{"formula": "Ir3N8O28Pu", "sg": "P1, triclinic", "xc": "ML-r2SCAN meta-GGA", "modulus of rigidity (G) [GPa]": 12}